Estimates, from a fitted model

ML-estimated highest phonon frequency [cm⁻¹]
GaO4V (space group I4_1/amd, No. 141), 961
Cs2ReH9 (cesium rhenium hydride), 1973
CdV2Se4 (cadmium vanadium selenide), 302
Li3Te2F5, 505
KDyO2 (potassium dysprosium oxide), 469
CeAs2ClO4, 765
Sn3PO5I, 966
K2Nd2MgCd4S9, 334
Zr3SiC2, 613
NCl4IO4, 1519
Rb3NaTeC3N2O3, 2118
copper zirconate, 739
K0.874Na0.076Ni2Se2 (space group I4/mmm), 271
La6PrIn3O15 (lanthanum praseodymium indium oxide), 620
AgIF4 (space group I4/mcm, No. 140), 537
ZnTe0.1O0.9, 556
Rb2HgGe2O, 463
La4Rh2O9 (lanthanum rhodium oxide), 651
CoI3O9, 855
iron thioaluminate, 510
WI2O8, 995
AlH3NF3, 2422
In2SnTe3, 133
NiBrO2, 688
Zr2CGe, 556
Rb2Sr(CS3)2, 1080
Tb-Nd compound Tb0.75Nd0.25, 126
O4TiW, 768
KZnAl3H12 (potassium zinc aluminum hydride), 2056
InH3Cl2O8, 2366
NiFeC2 (nickel iron carbide), 984
Zr4C3 (zirconium carbide), 619